Estimated by a model fitted to DFT

compound  functional  remark  work of separation [J/m²]
cubic NbC(100) deposited on hcp Tl(0001)  ML-r²SCAN+rVV10  -  1
B2 TiTc(100) deposited on tetragonal CuInS2(110)  ML-r²SCAN+rVV10  this method failed a lab check: work of separation  2.7
hexagonal Tc(0001) deposited on hexagonal Ti5Si3(0001)  ML-r²SCAN+rVV10  -  4.9
cubic Pd3Sn(100) deposited on D03 Fe3Si(111)  ML-r²SCAN+rVV10  -  3.7
tetragonal FeNi(101) deposited on fcc Al(111)  ML-r²SCAN+rVV10  -  3.6
rhombohedral RbYS2(0001) deposited on rhombohedral BaTiF6(11-20)  ML-r²SCAN+rVV10  -  0.3
I-4 Zr3Te(110) on P-4m2 Ga2AsP(112) [zincblende (110)]  ML-r²SCAN+rVV10  this method failed a lab check: work of separation  3.4
Pm-3m YB6(110) on R-3m KYS2(10-14)  ML-r²SCAN+rVV10  this method failed a lab check: work of separation  1.2
cubic LaPb3(111) deposited on hexagonal MgB2(0001)  ML-r²SCAN+rVV10  -  2.5
Fm-3m HoAs(100) on I23 Bi12GeO20(110)  ML-r²SCAN+rVV10  this method failed a lab check: work of separation  1
hexagonal MoN(10-10) deposited on cubic SrPd2(100)  ML-r²SCAN+rVV10  -  2.6
orthorhombic ZrSi(010) deposited on trigonal Ti3O(0001)  ML-r²SCAN+rVV10  -  4.3
Au(111) on CaWO4(001) (scheelite structure)  ML-r²SCAN+rVV10  this method failed a lab check: a work of adhesion's change between two substrates  0.4
orthorhombic P(010) deposited on tetragonal InGaSb2(112) [zincblende (110)]  ML-r²SCAN+rVV10  -  0.2
B2 PrMg(110) deposited on cubic SrF2(110)  ML-r²SCAN+rVV10  this method failed a lab check: work of separation  0.8
fcc Ni(111) deposited on tetragonal SrNb4O6(001)  ML-r²SCAN+rVV10  -  1.7
Pmmn Cu3Sn(021) on Im-3m Nb(110)  ML-r²SCAN+rVV10  -  3.4
tetragonal CuAlS2(101) deposited on tetragonal PtS(110)  ML-r²SCAN+rVV10  -  1.2
P42/mnm MnF2(110) on Fm-3m CaF2(110)  ML-r²SCAN+rVV10  -  0.7
P63/mmc Ti2AlC(0001) on P4/nmm BiOCl(001)  ML-r²SCAN+rVV10  this method failed a lab check: work of separation  2
bcc Na(110) deposited on AlB2-type YSi2(11-20)  ML-r²SCAN+rVV10  -  0.9
cubic Xe(110) deposited on cubic BP(110)  ML-r²SCAN+rVV10  -  0.2
P63/mmc VP(10-10) on Fm-3m SrSe(100)  ML-r²SCAN+rVV10  this method failed a lab check: work of separation  0.4
cubic MgAu(110) deposited on cubic ZrO2(110)  ML-r²SCAN+rVV10  this method failed a lab check: work of separation  1.3
cubic Nb3Al2C(100) deposited on tetragonal VNi3(001)  ML-r²SCAN+rVV10  -  4.7
cubic LaPt2(110) deposited on rhombohedral NdAlO3(11-20)  ML-r²SCAN+rVV10  this method failed a lab check: work of separation  1.9
cubic TiC(100) deposited on cubic ZrMo2(110)  ML-r²SCAN+rVV10  -  3.6
Tl(0001) on TaN(10−11) (ε-TaN structure)  ML-r²SCAN+rVV10  this method has passed no lab check, and failed one on pairs that react  1.4
A15 Nb3Te(111) deposited on trigonal HfS2(0001)  ML-r²SCAN+rVV10  this method failed a lab check: work of separation  1.7
hexagonal NbN(10-12) deposited on cubic KMgF3(110)  ML-r²SCAN+rVV10  this method failed a lab check: work of separation  1.4
hexagonal Mn5Ge3(10-10) deposited on hexagonal MnBi(10-10)  ML-r²SCAN+rVV10  -  1.5
cubic LuMg(100) deposited on bcc Na(110)  ML-r²SCAN+rVV10  -  0.9